Estimated by a model fitted to DFT

ML-estimated HSE06 run on rhombohedral perovskite LaAlO3, aluminum replacing an oxygen atom next to a vacancy on the lanthanum site finished: complex binding energy for total charge +2 = 4.13 eV
estimated HSE06 run on α-quartz SiO2, B_Si substitutional defect with the Be interstitial as its nearest neighbour finished: neutral complex dissociation energy = 4.23 eV
ML-HSE06 run on diamond cubic Si in Fd-3m, Mn interstitial next to interstitial Ni finished: binding energy for E_F pinned at mid-gap = 0.32 eV
surrogate HSE06 run on bulk 2H-WSe2, complex of a Nb_W substitution and Te substituting for Se finished: binding energy (positive if they attract) (between neutral defects) = -0.05 eV
ML-predicted hybrid DFT (HSE06) run on cubic diamond (carbon), copper interstitial defect neighboring a vanadium interstitial defect finished: binding energy (positive if they attract) (between neutral defects) = 2.93 eV
ML-HSE06 run on HfZrO4 in Pc, Si on the Zr site next to a Zn atom occupying a Zr site, an ordered alloy finished: Fermi-level-dependent binding energy at the conduction band's bottom = -0.12 eV
ML-estimated HSE06 run on beta-Si3N4, one Al atom in place of a host Si atom directly beside substitutional In on the Si site finished: binding energy (positive if they attract) (Al_Si(-1) + In_Si(-1) → Al_Si–In_Si(-2)) = -0.74 eV
ML-predicted HSE06 run on wurtzite AlN, Cl_i interstitial paired with an oxygen atom at an interstitial site finished: binding energy for E_F pinned at the valence band's top = 0.48 eV
ML-predicted HSE06 run on zinc blende InP in F-43m, defect pair of an interstitial vanadium atom and an interstitial H atom finished: association energy (H_i^{•} + vanadium_i^{×} + e⁻ -> (H_i–vanadium_i)^{×}, energy released on pairing) = 1.19 eV
surrogate HSE06 run on crystalline InGaZnO4, with Ga and Zn ordered in rows, complex of Sb in place of one Ga atom and an extra, interstitial O atom finished: complex binding energy with E_F at the valence band's top = -0.96 eV
ML-predicted HSE06 run on alpha-Al2O3 in R-3c, single Cu interstitial with one O atom in an interstitial position as its nearest neighbour finished: binding energy (attraction positive) for Cu_i(+2) + O_i(+1) → Cu_i–O_i(+3) = -0.05 eV
surrogate HSE06 run on 4H-SiC in P63mc, Cd on the Si site paired with F replacing a C atom finished: binding energy at E_F = the valence band's top = 2.26 eV
ML-estimated HSE06 run on zinc-blende GaAs, La_Ga substitution next to Lu replacing a Ga atom finished: fixed-charge binding energy for La_Ga(0) + Lu_Ga(0) → La_Ga–Lu_Ga(0) = -0.04 eV
ML-predicted HSE06 run on wurtzite ZnO in P63mc, N-on-O substitution directly beside S substituting for O finished: reaction energy gain for N_O(+1) + S_O(0) → N_O–S_O(+1) = 0.74 eV
estimated HSE06 run on cubic CeO2, complex of La substituting for Ce and Y at a Ce site finished: fixed-charge binding energy for La_Ce(-1) + Y_Ce(+1) → La_Ce–Y_Ce(0) = 0.79 eV
surrogate HSE06 run on sinoite (Si2N2O), Nb_Si substitution paired with a N vacancy finished: binding energy, neutral complex from neutral partners = 2.71 eV
surrogate HSE06 run on monoclinic HfO2 in P21/c, substitutional Sr on the Hf site and a single Ni interstitial side by side finished: binding energy (positive if they attract) (Sr_Hf(-1) + Ni_i(+2) → Sr_Hf–Ni_i(+1)) = 1.76 eV
estimated HSE06 run on wurtzite GaN, single Cu atom replacing Ga with the Li_Ga substitutional defect as its nearest neighbour finished: complex binding energy with E_F at mid-gap = -0.35 eV
ML-estimated HSE06 run on monoclinic Ga2O3, nearest-neighbour pair of Fe occupying one Ga site and Mo on the Ga sublattice finished: binding energy (positive if they attract) (Fermi level at the conduction band's bottom) = 0.05 eV
ML-predicted HSE06 run on BN in F-43m, Ca on B's site next to Zn on B's site finished: binding energy of the -1 complex = 0.45 eV
ML-estimated HSE06 run on baddeleyite (ZrO2), Ta_Zr-C_i pair finished: binding energy of the -1 complex = 0.95 eV
ML-predicted HSE06 run on Ge, defect pair of Cr in an interstitial position and vanadium in an interstitial position finished: binding energy ((Cr(i)-vanadium(i))× from Cr(i)× + vanadium(i)×, isolated defects minus complex) = 1.07 eV
ML-predicted HSE06 run on zinc-blende ZnS in F-43m, C_S substitutional defect as a nearest neighbour of interstitial N finished: binding energy of the pair in charge state -1 = 1.87 eV
estimated HSE06 run on bixbyite In2O3, Si in place of one In atom beside a Br atom occupying an O site finished: binding energy (positive if they attract) (between neutral defects) = 0.06 eV